| Crystal | Symmetry | Case | Method | Remark | Result |
|---|---|---|---|---|---|
| Be4Ti2Ge2O7 | P63/m | temperature: 300 | ML-r2SCAN | - | isotopically pure average lattice thermal conductivity at 300 K (r2SCAN, BTE) 16 W/m·K |
| amorphous 62.4SrO-17.6Al2O3-20HfO2 (mol%) | - | - | ML-r2SCAN | a learned potential made the glass | predicted Eg including tail states 3.7 eV |
| junction between BaZr0.25Ge0.75O3 and K0.5Na0.5Ta0.25Nb0.75O3, strained to SrTiO3 (001) | - | - | an ML model of a dielectric-dependent hybrid+SOC | this method failed a lab check | hole barrier from BaZr0.25Ge0.75O3 into K0.5Na0.5Ta0.25Nb0.75O3 0.1 eV |
| amorphous Se31Te42As27 | - | - | ML-r²SCAN with HSE06's shift | a learned potential made the glass; this method failed a lab check | predicted optical band gap (Tauc) 0.9 eV |
| amorphous B0.7La0.3O1.5 on monolayer WSe2 | - | - | ML-r²SCAN with hybrid band edges | a learned potential made the glass; this method failed a lab check | conduction band discontinuity (B0.7La0.3O1.5 relative to WSe2) 2.7 eV |
| Al7Mn5Zr6Si4B4 (101) surface | P-42m | - | ML-r2SCAN | - | γ_surf 1.9 J m-2 |
| In0.125Ga0.875As/AlAs0.9375P0.0625 on Ge(110) | - | - | ML-HSE06+SOC | this method failed a lab check | hole barrier from In0.125Ga0.875As into AlAs0.9375P0.0625 0.7 eV |
| amorphous 37La2O3-49.3ZrO2-13.7WO3 (mol%) | - | - | ML-r²SCAN with HSE06's shift | a learned potential made the glass; this method failed a lab check | predicted optical band gap (Tauc) 4.6 eV |
| InMnSiO5 | Pnnm | - | ML-r²SCAN+U | - | predicted energy gap 2.2 eV |
| ordered TiGe1.5Si0.5 (001) surface | Pmma | - | ML-PBEsol | - | γ_surf 1.3 J m-2 |
| CdIn3SbSe4 | P21/c | - | ML-r²SCAN+rVV10 | - | electron effective mass m* 0.15 mₑ |
| bilayer of ScSe3 | - | - | ML-r²SCAN+rVV10 | this method failed a lab check | work of adhesion 0.38 J m-2 |